crystal	method	remark	result
R-3m AgScO2(01-12) on Fm-3m SnTe(111)	ML-r2SCAN+rVV10 with HSE06 band edges	-	valence band offset (AgScO$_2$ relative to SnTe) -2.57 eV
film of CaZn$_2$P$_2$(10$\bar{1}$1) (P$\bar{3}$m1) on Ba$_2$ZrO$_4$(001) (I4/mmm)	ML-r2SCAN+rVV10 with HSE06 band edges	-	valence band offset (CaZn$_2$P$_2$ relative to Ba$_2$ZrO$_4$) 3.13 eV
P-3m1 Tm2O2S(01-11) on Fd-3m Si(110), fit 4	ML-r2SCAN+rVV10 with HSE06 band edges	4f levels left out	valence band offset (Tm$_2$O$_2$S relative to Si) -2.34 eV
film of RbTmO$_2$(10$\bar{1}$1) (R$\bar{3}$m) on boron phosphide (110) (F$\bar{4}$3m)	ML-r2SCAN+rVV10 with HSE06 band edges	4f levels left out	valence band offset (RbTmO$_2$ relative to BP) -1.31 eV
film of strontium metaniobate (011) (P2$_1$/c) on molybdenum diselenide (0001) (P6$_3$/mmc)	ML-r2SCAN+rVV10 with HSE06 band edges	-	valence band offset (SrNb$_2$O$_6$ relative to MoSe$_2$) -1.52 eV
film of Sr$_3$GeO(010) (Pnma) on K$_2$HgO$_2$(110) (I4/mmm)	ML-r2SCAN+rVV10 with HSE06 band edges	-	valence band offset (Sr$_3$GeO relative to K$_2$HgO$_2$) 3.29 eV
film of rhodium(III) oxide (100) (Pbcn) on calcium tungstate (001) (I4$_1$/a), coincidence cell 2	ML-r2SCAN+rVV10 with HSE06 band edges	-	valence band offset (Rh$_2$O$_3$ relative to CaWO$_4$) 2.64 eV
film of cadmium sulfide (10$\bar{1}$0) (P6$_3$mc) on Ba$_3$P$_4$(100) (Fdd2)	ML-r2SCAN+rVV10 with HSE06 band edges	-	valence band offset (CdS relative to Ba$_3$P$_4$) -1.49 eV
film of yttrium indium oxide (11$\bar{2}$0) (P6$_3$cm) on ScPdSb(110) (F$\bar{4}$3m)	ML-r2SCAN+rVV10 with HSE06 band edges	-	valence band offset (YInO$_3$ relative to ScPdSb) -3.40 eV
film of osmium diphosphide (101) (Pnnm) on germanium dioxide (110) (P4$_2$/mnm)	ML-r2SCAN+rVV10 with HSE06 band edges	-	valence band offset (OsP$_2$ relative to GeO$_2$) 2.73 eV
I-42d CuInTe2(103) on Immm Li2PdO2(001)	ML-r2SCAN+rVV10 with HSE06 band edges	-	valence band offset (CuInTe$_2$ relative to Li$_2$PdO$_2$) 1.15 eV
film of La$_3$TaO$_7$(100) (Cmcm) on potassium auride oxide (110) (Pm$\bar{3}$m)	ML-r2SCAN+rVV10 with HSE06 band edges	-	valence band offset (La$_3$TaO$_7$ relative to K$_3$AuO) -1.26 eV
film of lanthanum oxide (0001) (P$\bar{3}$m1) on strontium orthovanadate (01$\bar{1}$2) (R$\bar{3}$m)	ML-r2SCAN+rVV10 with HSE06 band edges	-	valence band offset (La$_2$O$_3$ relative to Sr$_3$V$_2$O$_8$) 1.12 eV
film of platinum dioxide (100) (Pnnm) on silicon(100) (Fd$\bar{3}$m)	ML-r2SCAN+rVV10 with HSE06 band edges	-	valence band offset (PtO$_2$ relative to Si) -0.94 eV
film of hafnium trisulfide (001) (P2$_1$/m) on holmium oxide (100) (Ia$\bar{3}$)	ML-r2SCAN+rVV10 with HSE06 band edges	4f levels left out	valence band offset (HfS$_3$ relative to Ho$_2$O$_3$) 0.55 eV
film of zirconia(001) (P4$_2$/nmc) on Ga$_4$GeO$_8$(001) (C2/m)	ML-r2SCAN+rVV10 with HSE06 band edges	-	valence band offset (ZrO$_2$ relative to Ga$_4$GeO$_8$) -0.22 eV
film of tin monoxide (001) (P4/nmm) on Ba$_2$ZnN$_2$(001) (I4/mmm), coincidence cell 2	ML-r2SCAN+rVV10 with HSE06 band edges	-	valence band offset (SnO relative to Ba$_2$ZnN$_2$) -0.17 eV
film of strontium zirconate (100) (Pm$\bar{3}$m) on barium peroxide (001) (I4/mmm)	ML-r2SCAN+rVV10 with HSE06 band edges	-	valence band offset (SrZrO$_3$ relative to BaO$_2$) -0.26 eV
P-3m1 Cs2PtC2(11-20) on Pnma CaSnO3(100), fit 2	ML-r2SCAN+rVV10 with HSE06 band edges	-	valence band offset (Cs$_2$PtC$_2$ relative to CaSnO$_3$) 3.32 eV
film of GeAsSe(001) (Pnna) on gallium nitride (100) (F$\bar{4}$3m), coincidence cell 2	ML-r2SCAN+rVV10 with HSE06 band edges	-	valence band offset (GeAsSe relative to GaN) 0.90 eV
film of hafnium oxide (100) (P4$_2$/nmc) on AlGaAs$_2$(100) (P$\bar{4}$m2) [zincblende (110)]	ML-r2SCAN+rVV10 with HSE06 band edges	-	valence band offset (HfO$_2$ relative to AlGaAs$_2$) -4.07 eV
I-4 Cu2ZnSnSe4(100) on R-3 La4Ti3O12(10-14)	ML-r2SCAN+rVV10 with HSE06 band edges	-	valence band offset (Cu$_2$ZnSnSe$_4$ relative to La$_4$Ti$_3$O$_{12}$) 2.28 eV
film of calcium peroxide (001) (I4/mmm) on Ba$_2$PdF$_6$(111) (Cmce)	ML-r2SCAN+rVV10 with HSE06 band edges	-	valence band offset (CaO$_2$ relative to Ba$_2$PdF$_6$) 0.53 eV
film of zinc selenide (110) (F$\bar{4}$3m) on Al$_2$Ge$_2$O$_7$(110) (C2/c)	ML-r2SCAN+rVV10 with HSE06 band edges	-	valence band offset (ZnSe relative to Al$_2$Ge$_2$O$_7$) 2.77 eV
film of cadmium sulfide (11$\bar{2}$0) (P6$_3$mc) on tribarium silicate (001) (I4/mcm)	ML-r2SCAN+rVV10 with HSE06 band edges	-	valence band offset (CdS relative to Ba$_3$SiO$_5$) -0.94 eV
film of boron subphosphide (01$\bar{1}$2) (R$\bar{3}$m) on yttrium scandate (100) (Pnma)	ML-r2SCAN+rVV10 with HSE06 band edges	-	valence band offset (B$_6$P relative to YScO$_3$) 2.54 eV
film of barium selenide (100) (Fm$\bar{3}$m) on CdZnTe$_2$(001) (P$\bar{4}$m2) [zincblende (100)]	ML-r2SCAN+rVV10 with HSE06 band edges	-	valence band offset (BaSe relative to CdZnTe$_2$) -1.05 eV
P-3m1 ZrS2(0001) on I-42d MgGeAs2(001)	ML-r2SCAN+rVV10 with HSE06 band edges	-	valence band offset (ZrS$_2$ relative to MgGeAs$_2$) -0.72 eV
film of strontium bismuth tantalate (110) (Cmc2$_1$) on Ge$_2$ON$_2$(110) (Cmc2$_1$)	ML-r2SCAN+rVV10 with HSE06 band edges	-	valence band offset (SrBi$_2$Ta$_2$O$_9$ relative to Ge$_2$ON$_2$) -0.16 eV
P-4m2 InGaSb2(100) [zincblende (110)] on R-3c Ga2O3(0001)	ML-r2SCAN+rVV10 with HSE06 band edges	-	valence band offset (InGaSb$_2$ relative to Ga$_2$O$_3$) 3.19 eV
film of tantalum borate (100) (I4$_1$/amd) on alumina(01$\bar{1}$2) (R$\bar{3}$c)	ML-r2SCAN+rVV10 with HSE06 band edges	-	valence band offset (TaBO$_4$ relative to Al$_2$O$_3$) 0.40 eV
I-42d AgInTe2(001) on P63mc CdS(10-10)	ML-r2SCAN+rVV10 with HSE06 band edges	-	valence band offset (AgInTe$_2$ relative to CdS) 1.20 eV